The (101) face of MgHgIn2 (P4/mmm, #123) was studied in ML-r2SCAN meta-GGA, where its work function equals 3.94 eV.